Surrogate-model predictions

When P63/mcm Hf5Ge3(10-11) on P-3m1 PtSe2(0001) is calculated with ML-estimated r²SCAN+rVV10, the interfacial work of separation is 2.1 J/m².

We ran ML-estimated r²SCAN+rVV10 on a Cu(100) (Fm$\bar{3}$m)/Cu$_3$Ge(001) (Pmmn) junction and found that its interfacial work of separation is 2.9 J/m².

When an IrSi(011) (Pnma)/RbHoS$_2$(0001) (R$\bar{3}$m) junction is calculated with ML-estimated r²SCAN+rVV10 (remark: this method failed a lab check: work of separation), the interfacial work of separation is 0.3 J/m².

When P63/mmc Ti3AlC2(0001) on Fm-3m Co2MnGe(111) is calculated with ML-estimated r²SCAN+rVV10, the interfacial work of separation is 5 J/m².

When Cmcm YSi(010) on I41/amd HfSiO4(100) is calculated with ML-estimated r²SCAN+rVV10 (remark: this method failed a lab check: work of separation), the interfacial work of separation is 1 J/m².

When I4/mcm CuAl2(101) on P2/c MgWO4(010) is calculated with ML-estimated r²SCAN+rVV10 (remark: this method failed a lab check: work of separation), the interfacial work of separation is 0.8 J/m².

When Fm-3m K2SnCl6(110) on Pm-3m Ca3SnO(110) is calculated with ML-estimated r²SCAN+rVV10, the interfacial work of separation is 1.4 J/m².

We ran ML-estimated r²SCAN+rVV10 on a Ti$_2$N(110) (P4$_2$/mnm)/Y$_2$C(0001) (R$\bar{3}$m) junction and found that its interfacial work of separation is 2.3 J/m².

We ran ML-estimated r²SCAN+rVV10 on a Ba$_3$SnO(110) (Pm$\bar{3}$m)/LaCuO$_3$(11$\bar{2}$0) (R$\bar{3}$c) junction and found that its interfacial work of separation is 2 J/m².

When Li(110) on a rock salt-structured TiN(110) substrate is calculated with ML-estimated r²SCAN+rVV10 (remark: this method has passed no lab check, and failed one on pairs that react), the interfacial work of separation is 2.4 J/m².

We ran ML-estimated r²SCAN+rVV10 on a FeNi$_3$(111) (Pm$\bar{3}$m)/TaO$_2$(100) (P4$_2$/mnm) junction and found that its interfacial work of separation is 1.9 J/m².

We ran ML-estimated r²SCAN+rVV10 on a TiTe$_2$(0001) (P$\bar{3}$m1)/Ca$_2$PI(0001) (R$\bar{3}$m) junction (remark: this method failed a lab check: work of separation) and found that its interfacial work of separation is 0.1 J/m².

We ran ML-estimated r²SCAN+rVV10 on Pm-3m ZrIr3(100) on Pm-3n Cr3Si(100) and found that its interfacial work of separation is 5.3 J/m².

When P63/mmc Nb2AlC(10-10) on Im-3m W(100) is calculated with ML-estimated r²SCAN+rVV10, the interfacial work of separation is 3.2 J/m².

We ran ML-estimated r²SCAN+rVV10 on Co(0001) on a ruthenium diboride-structured RuB$_2$(110) substrate (remark: this method has passed no lab check, and failed one on pairs that react) and found that its interfacial work of separation is 4.1 J/m².

When P63/mmc Er(0001) on F-43m ScAuSn(110) is calculated with ML-estimated r²SCAN+rVV10 (remark: this method failed a lab check: work of separation), the interfacial work of separation is 2.8 J/m².

We ran ML-estimated r²SCAN+rVV10 on a Zn(0001) (P6$_3$/mmc)/Ta$_3$Al$_2$C(100) (P4$_1$32) junction and found that its interfacial work of separation is 3 J/m².

We ran ML-estimated r²SCAN+rVV10 on a RuB$_2$(100) (Pmmn)/PtAl(110) (P2$_1$3) junction and found that its interfacial work of separation is 3.4 J/m².

When a Zr$_3$AlN(021) (Cmcm)/CoSi$_2$(111) (Fm$\bar{3}$m) junction is calculated with ML-estimated r²SCAN+rVV10, the interfacial work of separation is 3.8 J/m².

When an InPO$_4$(011) (Cmcm)/HfO$_2$(100) (P4$_2$/nmc) junction is calculated with ML-estimated r²SCAN+rVV10, the interfacial work of separation is 1.6 J/m².

We ran ML-estimated r²SCAN+rVV10 on a ScPt(111) (Pm$\bar{3}$m)/MnAl(001) (P4/mmm) junction and found that its interfacial work of separation is 3.2 J/m².

We ran ML-estimated r²SCAN+rVV10 on P63mc CdBr2(0001) [4H polytype] on P-3m1 SrMg2As2(0001) and found that its interfacial work of separation is 0.3 J/m².

We ran ML-estimated r²SCAN+rVV10 on a SiO$_2$(001) (P4$_3$2$_1$2)/La$_3$TaO$_7$(100) (Cmcm) junction and found that its interfacial work of separation is 2.5 J/m².

When Al(111) on a wolframite-structured MgWO$_4$($\bar{1}$11) substrate is calculated with ML-estimated r²SCAN+rVV10 (remark: this method failed a lab check: a work of adhesion's change between two substrates), the interfacial work of separation is 0.9 J/m².

We ran ML-estimated r²SCAN+rVV10 on P63/mmc Cd(10-11) on R-3c ScBO3(10-14) (remark: this method failed a lab check: work of separation) and found that its interfacial work of separation is 0.5 J/m².

We ran ML-estimated r²SCAN+rVV10 on P63/mmc Zr(0001) on P4/mcc NbTe4(110) and found that its interfacial work of separation is 2.5 J/m².

We ran ML-estimated r²SCAN+rVV10 on a Ti(0001) (P6$_3$/mmc)/WC(10$\bar{1}$1) (P$\bar{6}$m2) junction and found that its interfacial work of separation is 5.4 J/m².

We ran ML-estimated r²SCAN+rVV10 on I-42m Cu2CdSiTe4(001) on Pm-3m CsBr(110) and found that its interfacial work of separation is 0.3 J/m².

We ran ML-estimated r²SCAN+rVV10 on a Nb$_3$Se$_4$(10$\bar{1}$0) (P6$_3$/m)/Ni$_3$Si(100) (Pm$\bar{3}$m) junction and found that its interfacial work of separation is 2.2 J/m².

We ran ML-estimated r²SCAN+rVV10 on a TiSe(10$\bar{1}$0) (P6$_3$/mmc)/RbTbSe$_2$(10$\bar{1}$1) (R$\bar{3}$m) junction (remark: this method failed a lab check: work of separation) and found that its interfacial work of separation is 0.4 J/m².

When an Y$_4$C$_5$(110) (Pbam)/TlInTe$_2$(110) (I4/mcm) junction is calculated with ML-estimated r²SCAN+rVV10 (remark: this method failed a lab check: work of separation), the interfacial work of separation is 1.5 J/m².

When Pnma BaI2(001) on C2/c ZnSiO3(100) is calculated with ML-estimated r²SCAN+rVV10, the interfacial work of separation is 1.1 J/m².